Formula; Space group; System; Method; Remark; Result
InAs/InAsP (62.5% P) heterostructure, pseudomorphic on InAs₀.₈₇₅P₀.₁₂₅(001); -; -; ML-HSE06 + spin-orbit coupling; this method failed a lab check; hole barrier from the first layer into the second 0.2 eV
Rb2PtC2; P-3m1; (10-10) surface; ML-r²SCAN; -; ionization energy 1.6 eV
PbSn₀.₅Ti₀.₅O₃/KTa₀.₇₅Nb₀.₂₅O₃ heterostructure, pseudomorphic on YAl₀.₅Lu₀.₅O₃(001); -; -; an ML model of a dielectric-dependent hybrid + spin-orbit coupling; this method failed a lab check; hole barrier from the first layer into the second 1.0 eV
triclinic Cd₂Si₂GeSbAs₄; P1, triclinic; -; ML-r²SCAN; without LO-TO splitting; top optical phonon 419 cm-1
Hg3ZnS4; I-42m; -; ML-r²SCAN; -; electronic permittivity by r2SCAN 9
GaAsP (37.5% P)/ZnSSe (37.5% Se) heterostructure, pseudomorphic on GaAs(001); -; -; ML-HSE06 + spin-orbit coupling; this method failed a lab check; hole barrier from the first layer into the second 1.0 eV
amorphous antimony-selenium-sulfur (47 at.% Sb, 30 at.% Se and 23 at.% S); -; -; ML-r²SCAN with HSE06's shift; "a learned potential made the glass; this method failed a lab check"; predicted Tauc gap 1.2 eV
rhombohedral Ru₃B; R-3c, rhombohedral; -; ML-r²SCAN; -; predicted band gap 0.0 eV
ScGe on diamond(001); -; -; ML-r²SCAN with HSE06 band edges; this method failed a lab check; electron barrier 4.0 eV
monoclinic Ba₂SrIn₂As₄; C2/m, monoclinic; 300 K; ML-r²SCAN+rVV10; -; isotopically pure lattice thermal conductivity 1.6 W/(m K)
rhombohedral BiSb₃S₆; R-3m, rhombohedral; vacancy-mediated sulfur self-diffusion, ion charge: -2, path: the easiest; ML-HSE06 on a learned potential's paths; -; migration barrier 0.7 eV
cubic cesium cadmium fluoride (CsCdF₃); Pm-3m, cubic; -; ML-HSE06; -; electronic permittivity 2.4
monoclinic LaMg₄Nb₂N₇; C2/c, monoclinic; -; ML-r²SCAN; -; electronic permittivity by r2SCAN 6.1
tetragonal Mg₂Zn₃TeS₄; I-4m2, tetragonal; 300 K; ML-r²SCAN; -; isotopically pure lattice thermal conductivity 10 W/(m K)
tetragonal Rb₂AgHgF₆; P4mm, tetragonal; -; ML-HSE06; -; predicted band gap 1.9 eV
orthorhombic Ni₃In₂Sn; Pmma, orthorhombic; -; ML-r²SCAN; -; predicted band gap 0.0 eV
crystalline PtTiC2 on amorphous Al2O3 with 7 O/nm² between them; -; -; ML-r²SCAN; a learned potential made the glass; unrelaxed work of separation 2.0 J/m²
Ag(111) on Al2SiO5(001) (andalusite structure); -; -; ML-r²SCAN+rVV10 with HSE06 band edges; -; electron barrier 3.6 eV
PbZrO₃/BaZr₀.₂₅Sn₀.₇₅O₃ heterostructure, pseudomorphic on KNb₀.₇₅Sb₀.₂₅O₃(001); -; -; an ML model of a dielectric-dependent hybrid + spin-orbit coupling; this method failed a lab check; hole barrier from the first layer into the second 1.4 eV
cubic BaSrAs; F-43m, cubic; -; ML-r²SCAN+rVV10; -; plasma frequency 2.3 eV
rhombohedral Ga₂O₃(01-12)/monoclinic SrBi₂O₄(100) junction, coincidence cell 2; -; -; ML-r²SCAN+rVV10 with HSE06 band edges; -; valence offset (film less substrate) -1.0 eV
hexagonal iridium (Ir); P6₃/mmc, hexagonal; dilute Sc solute; ML-r²SCAN+rVV10; -; heat of solution from its element -2.3 eV
amorphous bismuth-tellurium-selenium (34 at.% Bi, 12 at.% Te and 54 at.% Se); -; -; ML-r²SCAN+rVV10; a learned potential made the glass; formation energy -0.3 eV/atom
a-Si₁₅Sc₁₀.₈Ca₆.₇Ge₄.₉O₆₂.₆; -; -; ML-r²SCAN+rVV10; a learned potential made the glass; density 3.1 g/cm³